crystal & space group & system & method & ionization potential [eV] \\
\hline
NiTi5O11 & P21/c & (100) surface & ML-r²SCAN & 7.28 \\
BaZn7S8 & P63mc & (11-20) surface & ML-r²SCAN & 5.86 \\
calcium silver bromide CaAgBr$_{4}$ & P2$_{1}$/c & (1 0 1) facet & ML-r2SCAN+rVV10 & 7.01 \\
YAlN2 & Pna21 & (100) surface & ML-r²SCAN & 3.35 \\
Mg3UN4 & I4/mmm & (001) surface & ML-r²SCAN & 3.66 \\
titanium vanadium oxide TiV$_{2}$O$_{7}$ & Pa$\bar{3}$ & (1 0 0) facet & ML-r²SCAN & 8.78 \\
calcium iron fluoride Ca$_{2}$FeF$_{6}$ & P4$_{2}$/mnm & (1 1 0) facet & ML-r2SCAN+U & 4.89 \\
(1 1 0)-oriented zinc oxide surface & P4/nmm & - & ML-r²SCAN & 5.56 \\
zinc scandium aluminum oxide ZnSc$_{2}$Al$_{2}$O$_{7}$ & P6$_{3}$mc & (10$\bar{1}$0) facet & ML-r²SCAN & 5.92 \\
(1 1 0)-oriented Ga$_{2}$SiTe$_{3}$ surface & Cmc2$_{1}$ & - & ML-r²SCAN & 5.11 \\
(0001)-oriented MgCa$_{2}$TeO$_{6}$ surface & R$\bar{3}$ & - & ML-r²SCAN & 4.87 \\
zinc beryllium telluride Zn$_{2}$Be$_{3}$Te$_{5}$ & P2$_{1}$ & (1 0 0) facet & ML-r²SCAN & 5.56 \\
(0 1 0)-oriented Ra$_{2}$P$_{2}$O$_{7}$ surface & Cmc2$_{1}$ & - & ML-r2SCAN+rVV10 & 6.32 \\
(0001)-oriented Rb$_{2}$ZrB$_{2}$O$_{6}$ surface & R$\bar{3}$m & - & ML-r²SCAN & 3.51 \\
(3 3 1)-oriented calcium sulfide surface & Fm$\bar{3}$m & - & ML-r²SCAN & 4.97 \\
Cu2AuIn3O6 & C2/m & (31-1) surface & ML-r2SCAN+rVV10 & 5.19 \\
(0 0 1)-oriented CaK$_{2}$CsGe$_{3}$Si surface & Pnma & - & ML-r²SCAN & 1.99 \\
actinium vanadium oxide Ac$_{3}$VO$_{7}$ & P6$_{3}$ & (11$\bar{2}$0) facet & ML-r²SCAN & 4.44 \\
strontium vanadium bismuth oxide Sr$_{2}$VBiO$_{6}$ & Pna2$_{1}$ & (1 2 0) facet & ML-r²SCAN & 5.07 \\
calcium titanium nitride CaTiN$_{2}$ & Pna2$_{1}$ & (1 1 0) facet & ML-r²SCAN & 3.10 \\
(1 1 $\bar{1}$)-oriented titanium dioxide surface & P2$_{1}$/c & - & ML-r2SCAN+rVV10 & 7.47 \\
Sr2Cu2HfSe5 & C2/m & (10-1) surface & ML-r2SCAN+rVV10 & 4.88 \\
CaMg4O5 & P3m1 & (11-20) surface & ML-r²SCAN & 4.50 \\
zinc beryllium sulfide ZnBe$_{2}$S$_{3}$ & Cc & (0 0 1) facet & ML-r²SCAN & 6.53 \\
lithium iron oxide Li$_{2}$FeO$_{4}$ & Cmc2$_{1}$ & (0 1 0) facet & ML-r2SCAN+U+rVV10 & 6.47 \\
(1 1 0)-oriented ordered K$_{0.5}$Li$_{0.5}$AsO$_{3}$ surface & I$\bar{4}$2d & - & ML-r²SCAN & 7.07 \\
(1 0 $\bar{1}$)-oriented TlKSiSe$_{3}$ surface & C2/m & - & ML-r²SCAN & 4.81 \\
(10$\bar{1}$0)-oriented WMnLa$_{3}$O$_{6}$S$_{3}$ surface & P6$_{3}$/m & - & ML-r²SCAN & 4.71 \\
(0 1 0)-oriented In$_{2}$SrTe$_{2}$Se$_{2}$ surface & Cccm & - & ML-r²SCAN & 4.54 \\
KYZrO4 & Pmc21 & (010) surface & ML-r²SCAN & 4.55 \\
(1 1 0)-oriented Pb$_{2}$Th$_{3}$Hf$_{7}$Ba$_{8}$O$_{30}$ surface & I4/m & - & ML-r²SCAN & 4.39 \\